crystal & space group & system & functional & remark & result \\
\hline
LiMg4AlBr6F6 & I41md & (100) surface & ML-r²SCAN & - & ionization potential 6.88 eV \\
AlGaAs (Al content 6.25%)/Al$_{0.3125}$Ga$_{0.6875}$As$_{0.625}$P$_{0.25}$Sb$_{0.125}$ heterojunction on a (001) GaAs substrate & - & - & ML-HSE06 + SOC & this method failed a lab check & electron barrier from the first layer into the second 0.29 eV \\
a-(Al$_{2}$O$_{3}$)$_{0.65}$(Y$_{2}$O$_{3}$)$_{0.32}$(B$_{2}$O$_{3}$)$_{0.03}$ & - & - & ML-r²SCAN+rVV10 & a learned potential made the glass & density 3.85 g/cm³ \\
Ca$_{2}$Pd$_{2}$Pb & Fdd2, orthorhombic & - & ML-r²SCAN & without LO-TO splitting & top optical phonon 196 cm⁻¹ \\
Hf2TiO6 & Cmcm & - & ML-r²SCAN & - & bulk modulus 194 GPa \\
RaScAtO$_{6}$ & P312, trigonal & - & ML-r²SCAN & - & mean electron mass 0.73 electron masses \\
ScRh$_{2}$Sn & I4/mmm, tetragonal & - & ML-r²SCAN & - & plasma frequency 4.63 eV \\
K6LaSi3O & Cm & - & ML-r²SCAN & - & energy of formation -0.53 eV per atom \\
ZnTi$_{4}$Se$_{5}$ & Immm, orthorhombic & - & ML-r²SCAN, from the Fermi surface & - & mean plasma frequency 1.83 eV \\
SrBa8Sb6 & R-3 & - & ML-r²SCAN+rVV10 & - & energy of formation -1.26 eV per atom \\
O$_{2}$H$_{3}$Li & Cmc2$_{1}$, orthorhombic & - & ML-r²SCAN+rVV10 & - & hole mass 7.0 m_e \\
Ti$_{2}$Ga$_{3}$/Si(110) metal-semiconductor junction, with interfacial Pd & - & - & ML-r²SCAN & - & interface energy 0.33 J/m² \\